To the reader: each result here is what a machine-learned model estimates the named functional would give, not a calculation or measurement. Some random noise has been added.

Note on Ag on Ge's site next to interstitial vanadium in diamond-cubic Ge (Fd-3m): binding energy for neutral pair from neutral constituents (positive means attraction) with ML-hybrid DFT (HSE06) is 1.9 eV.
For an interstitial S atom held at the P4V complex in Si-I (remark: all defects neutral), we find the ML-hybrid DFT (HSE06) binding energy of the added interstitial to be 1.20 eV.
If you need the binding energy of the complex (positive if bound) for neutral pair from neutral constituents for a complex of Co incorporated on the Si sublattice and interstitial Ni in zinc-blende SiGe (ordered alloy phase), ML-hybrid DFT (HSE06) gives 1.62 eV.
For a system consisting of Zn at an interstitial site added to the dopant-decorated vacancy InV in elemental silicon (Si), the ML-hybrid DFT (HSE06) trap binding energy (last interstitial only, all species neutral, positive if trapped) is 4.1 eV.
